Predictions of a model fitted to DFT for real and hypothetical materials (not first-principles results).

Li2LaGdNb20O32 (P1) was studied in ML-HSE, where its estimated bandgap equals 1.08 eV. Within ML-HSE, La2AlTe (Cmcm) is found to have an estimated bandgap of 0.00 eV. Within ML-HSEsol, Mg2Zn3Cd6TeSe10 (P2/c) is found to have an estimated bandgap of 1.80 eV. Ba2As3Au4O12F3 (I-42d) was studied in ML-G0W0 with spin-orbit coupling, where its estimated bandgap equals 3.07 eV. GaSiAg2Hg4S8 (P-1) was studied in ML-HSE06 with spin-orbit coupling, where its estimated bandgap equals 0.47 eV. LiAg2TaSe4 (P-42m) was studied in ML-DD-r2SCANH with spin-orbit coupling, where its estimated bandgap equals 3.21 eV. Al2Ga2MoPdO10 (P21) was studied in ML-HSE, where its estimated bandgap equals 2.32 eV. Within ML-HSE, Fr4BaCdTe4 (I222) is found to have an estimated bandgap of 2.47 eV. SrPb3Se4 (R3m) was studied in ML-HSEsol, where its estimated bandgap equals 1.04 eV. Within ML-HSE06 with spin-orbit coupling, Mg3RhO6 (Amm2) is found to have an estimated bandgap of 1.10 eV. Mg6Cu11Ge4 (Pmn21) was studied in ML-HSE, where its estimated bandgap equals 0.00 eV. Sc3AsC3 (P21/m) was studied in ML-HSE06 with spin-orbit coupling, where its estimated bandgap equals 0.00 eV. Within ML-DD-r2SCANH with spin-orbit coupling, KInZr2O6 (Imm2) is found to have an estimated bandgap of 5.82 eV. ordered Ga0.2Al0.8N (P21) was studied in ML-HSE06 with spin-orbit coupling, where its estimated bandgap equals 5.18 eV. Co24TaSe50 (C2/m) was studied in ML-HSE, where its estimated bandgap equals 0.00 eV. C3H7ClOSn (P21/c) was studied in ML-HSE, where its estimated bandgap equals 4.70 eV.